Surrogate-model predictions

Vacancy-mediated tantalum diffusion on the aluminum sublattice in AlAs (aluminium arsenide) (-2 charge state) was studied in surrogate r2SCAN meta-GGA, where its migration barrier equals 2.08 eV. Within ML-estimated HSE06 hybrid DFT, an iodine substitutional on oxygen neighboring an arsenic substitutional on hafnium in baddeleyite-type hafnium dioxide is found to have a pair binding energy for $\mathrm{As_{Hf}}$′′′ + $\mathrm{I_{O}}^{•}$ ⇌ ($\mathrm{As_{Hf}}$–$\mathrm{I_{O}}$)′′ (isolated defects minus complex) of 2.28 eV. A carbon interstitial neighboring an oxygen vacancy in wurtzite beryllium monoxide in P6$_{3}$mc was studied in ML-predicted HSE06 hybrid DFT, where its pair binding energy for $\mathrm{V_{O}}^{×}$ + $\mathrm{C_{i}}^{•}$ ⇌ ($\mathrm{V_{O}}$–$\mathrm{C_{i}}$)$^{•}$ (isolated defects minus complex) equals 3.7 eV. A vanadium interstitial neighboring a substitutional silver dopant in Si (elemental silicon) was studied in ML-HSE06 hybrid DFT, where its pair binding energy for $\mathrm{Ag_{Si}}$′ + $\mathrm{vanadium_{i}}^{•}$ ⇌ ($\mathrm{Ag_{Si}}$–$\mathrm{vanadium_{i}}$)$^{×}$ (isolated defects minus complex) equals 1.85 eV. A tungsten substitutional on zirconium neighboring a sulfur substitutional on oxygen in zircon-type ZrSiO$_{4}$ was studied in ML-estimated HSE06 hybrid DFT, where its pair binding energy for neutral pair from neutral constituents (isolated defects minus complex) equals 0.58 eV. A phosphorus substitutional on germanium neighboring an arsenic substitutional on germanium in zinc-blende SiGe (ordered alloy) was studied in surrogate HSE06 hybrid DFT, where its pair binding energy for $\mathrm{As_{Ge}}^{•}$ + $\mathrm{P_{Ge}}^{•}$ ⇌ ($\mathrm{As_{Ge}}$–$\mathrm{P_{Ge}}$)$^{••}$ (isolated defects minus complex) equals -0.33 eV. Within ML-predicted HSE06 hybrid DFT, C on W's site next to Mo on W's site in 2H-WS2 in P63/mmc is found to have a pair binding energy for $\mathrm{C_{W}}$′′ + $\mathrm{Mo_{W}}^{×}$ ⇌ ($\mathrm{C_{W}}$–$\mathrm{Mo_{W}}$)′′ (isolated defects minus complex) of -0.07 eV. Nb on Ga's site next to Zn on Ga's site in zinc-blende GaAs in F-43m was studied in ML-estimated HSE06 hybrid DFT, where its pair binding energy for neutral pair from neutral constituents (isolated defects minus complex) equals 1.07 eV. W on Ga's site next to interstitial Ni in wurtzite GaN in P63mc was studied in estimated HSE06 hybrid DFT, where its pair binding energy for Fermi energy at the valence band edge (isolated defects minus complex) equals -2.57 eV. Within ML-estimated HSE06 hybrid DFT, In on Ga's site next to Zn on Ga's site in beta-Ga2O3 in C2/m is found to have a pair binding energy for $\mathrm{In_{Ga}}^{×}$ + $\mathrm{Zn_{Ga}}^{×}$ ⇌ ($\mathrm{In_{Ga}}$–$\mathrm{Zn_{Ga}}$)$^{×}$ (isolated defects minus complex) of 0.03 eV. Zn on Mo's site next to interstitial Cr in 2H-MoS2 in P63/mmc was studied in surrogate HSE06 hybrid DFT, where its pair binding energy for neutral pair from neutral constituents (isolated defects minus complex) equals 3.55 eV. A lanthanum substitutional on boron neighboring a fluorine substitutional on nitrogen in c-boron nitride was studied in ML-HSE06 hybrid DFT, where its pair binding energy for $\mathrm{F_{N}}$′′ + $\mathrm{La_{B}}^{×}$ ⇌ ($\mathrm{F_{N}}$–$\mathrm{La_{B}}$)′′ (isolated defects minus complex) equals 3.32 eV. Vanadium interstitial migration in GeO$_{2}$ (germanium oxide) in P3$_{1}$21 (α-quartz, +3 charge state) was studied in ML-HSE06 hybrid DFT, where its migration barrier equals 1.11 eV. Li migration by the vacancy mechanism in Ta in Im-3m (bcc, on Ta's site, paired with a vacancy of Ta) was studied in estimated r2SCAN meta-GGA, where its migration barrier equals 0.81 eV. Within ML-predicted HSE06 hybrid DFT, a hydrogen interstitial neighboring a lanthanum substitutional on tin in rutile tin(IV) oxide in P4$_{2}$/mnm is found to have a pair binding energy for $\mathrm{La_{Sn}}^{•}$ + $\mathrm{H_{i}}^{•}$ ⇌ ($\mathrm{La_{Sn}}$–$\mathrm{H_{i}}$)$^{••}$ (isolated defects minus complex) of 0.28 eV. Within estimated HSE06 hybrid DFT, a barium substitutional on zirconium neighboring a boron substitutional on hafnium in HfZrO$_{4}$ (hafnium zirconate) in Pc (ordered alloy) is found to have a pair binding energy for $\mathrm{B_{Hf}}^{×}$ + $\mathrm{Ba_{Zr}}^{•}$ ⇌ ($\mathrm{B_{Hf}}$–$\mathrm{Ba_{Zr}}$)$^{•}$ (isolated defects minus complex) of 2.19 eV.